Estimates for ideal, clean interfaces

Formula	Functional	Remark	Interfacial work of separation [J/m²]
TiGa<sub>3</sub>(112) (I4/mmm) deposited on WO<sub>3</sub>(001) (P4/nmm)	ML-r2SCAN+rVV10	this method failed a lab check: work of separation	1.4
Pt<sub>3</sub>Si(10-1) (C2/m) deposited on TmMg(100) (Pm-3m)	ML-r2SCAN+rVV10	-	4.4